Surrogate-model predictions:

SiAs2RhSe2 in P-1 | ML-r²SCAN | Poisson's ratio ν: 0.244
K2Y3V2O8(CO3) in P63/m | ML-r²SCAN+U | Poisson's ratio ν: 0.301